P21/c La2SiO5(100) on I41/a SrWO4(001); ML-r2SCAN+rVV10 with HSE06 band edges; VBO (La2SiO5 − SrWO4): 1.02 eV
R-3c tellurium trioxide (11-20)/Pnma SrGd2O4(001) heterojunction; ML-r2SCAN+rVV10 with HSE06 band edges (remark: 4f levels left out); VBO (TeO3 − SrGd2O4): -1.82 eV
R-3m Ba3As2O8(01-12)/R3c lithium tantalate (11-20) heterojunction; ML-r2SCAN+rVV10 with HSE06 band edges; VBO (Ba3As2O8 − LiTaO3): 0.17 eV
Fm-3m barium selenide (100)/Pnma SrCaSn(100) heterojunction; ML-r2SCAN+rVV10 with HSE06 band edges; VBO (BaSe − SrCaSn): -2.52 eV
P-3m1 MgBe2N2(0001)/Pn-3m cuprous oxide (110) heterojunction; ML-r2SCAN+rVV10 with HSE06 band edges; VBO (MgBe2N2 − Cu2O): -0.62 eV
I4/mmm bismuth oxyselenide (112)/P42/nmc zirconia(100) heterojunction, fit 4; ML-r2SCAN+rVV10 with HSE06 band edges; VBO (Bi2O2Se − ZrO2): 2.12 eV
Fm-3m yttrium nitride (100)/I-42d copper aluminum ditelluride (001) heterojunction, fit 2; ML-r2SCAN+rVV10 with HSE06 band edges; VBO (YN − CuAlTe2): 0.57 eV
Fd-3m germanium(110)/Fm-3m strontium oxide (100) heterojunction; ML-r2SCAN+rVV10 with HSE06 band edges; VBO (Ge − SrO): 2.49 eV